Neural-network predictions for real and hypothetical materials (not simulated directly):

MgTa$_{28}$Si$_9$Sn$_7$C$_{14}$ (space group I4mm); ML-r2SCAN; interband imaginary permittivity ε″ at 3 eV 15
La$_2$ScIn (space group Fm-3m); ML-r2SCAN; interband imaginary permittivity ε″ at 0.5 eV 52
HfTi$_{10}$N$_{11}$ (space group C2/m); ML-r2SCAN; figure of merit ρλ along the optimal transport axis 8 ×10⁻¹⁶ Ω m²
AlRh$_2$Ga$_2$ (space group I4/mmm); ML-r2SCAN; optical reflectivity R at 650 nm 47 %
MgMnPtO$_6$ (space group P312); ML-r2SCAN; vibrational free energy at 200 K 67 meV/atom
BaPdSn$_4$ (space group Cmcm); ML-r2SCAN; (ρλ)_max (worst transport axis) 21 ×10⁻¹⁶ Ω m²
La2CoPtZn4 (space group Amm2); ML-r2SCAN; optical dielectric constant (real part, 633 nm) 1
Ru4Fe4Si3Ga (space group P-43m); ML-r2SCAN; Young's modulus of elasticity 253 GPa
La$_2$YNi$_6$Zn$_9$ (space group P6/mmm); ML-r2SCAN; (ρλ)_max (worst transport axis) 20 ×10⁻¹⁶ Ω m²
Ca2MnSnH8 (space group P2/m); ML-r2SCAN; atomisation energy per atom including spin-orbit effects 2.8 eV/atom
K$_4$Ag$_3$H$_3$Se$_3$S$_2$ (space group P-1); ML-r²SCAN and r²SCAN+rVV10; frequency of the highest polar LO mode 2360 cm-1
Y$_2$Te$_2$Se (space group Ibam), at 300 kelvin; ML-r²SCAN+rVV10; isochoric volumetric heat capacity 1.3 MJ/(m³ K)
CaTa$_2$Sb$_3$AsRu (space group C2/m); ML-r2SCAN; N(E$_F$) including spin-orbit coupling 0.33 per eV per atom
YSi2 (space group P6222); ML-r2SCAN; vibrational free energy at 1000 K -327 meV/atom
Ca$_3$Pd$_2$Mg$_4$ (space group C2/m); ML-r2SCAN; ħω of the lowest plasmon 9 eV
Ti$_2$Li$_{15}$In$_2$ (space group R-3m); ML-r2SCAN; ħω of the lowest plasmon 11 eV
NiCo$_3$Ge$_2$ (space group Pmma); ML-r2SCAN; largest atomic magnetic moment 1.4 μ_B
Fe2CO4 (space group I41/a), at 300 K; ML-r²SCAN+U; phonon thermal diffusivity D$_{ph}$ 1.8 mm²/s
Ba$_3$Ce$_2$PaP$_6$ (space group C2/m); ML-r²SCAN+rVV10; atomisation energy per atom including spin-orbit effects 5.1 eV/atom
PuThO$_4$ (space group I4$_1$/amd); ML-r2SCAN; magnetic moment per atom 0.64 μB per atom
LaCoSn$_2$ (space group Cmcm); ML-r2SCAN; specific heat capacity at constant volume c$_V$ (T = 298 K) 0.22 J/g·K
Cs$_3$Nb$_2$WO$_{12}$ (space group I4$_1$md); ML-r²SCAN shifted to the HSE06 gap; real refractive index (589 nm) 2.0
Ni2Al3 (space group C2/m); ML-r2SCAN; saturation magnetisation μ_0M_s 0.02 T
UCu$_2$Si$_2$ (space group I4/mmm); ML-r2SCAN; volume-normalized absorption cross section of a small nanosphere in water (400–700 nm) 14 μm²/μm³
P$_4$Te$_3$Se$_3$ (space group Cm); ML-r²SCAN+rVV10 and r²SCAN; polaronic binding energy of a conduction electron 8 meV
O2Mn2Pd2C (space group R3m); ML-r2SCAN; molecular-field ordering temperature 513 K
GaGeSe (space group P-3m1); an ML model of an independent-particle absorption spectrum (r²SCAN+D4, shifted to HSE06's gap); real refractive index (589 nm) 3.3
NaPt$_2$PdGa (space group I-4m2); ML-r2SCAN; mass per unit volume 12 g cm⁻³
LuGa$_3$O$_6$ (space group C2/c), at 300 kelvin; ML-r²SCAN+U; percentage contribution of four-phonon processes to the scattering of heat-carrying phonons 5.7
Ge12H9SN2ClO4 (space group Cm); ML-r²SCAN+SOC; spin-orbit-induced spin splitting in the valence band 2.9 meV
cubic ZrV$_2$O$_7$ (space group Pa-3); ML-r2SCAN; RI 2.0
Na3PO4 (space group P2/c), at 300 K; ML-r2SCAN; lattice thermal conductivity along the c axis 1.6 W/mK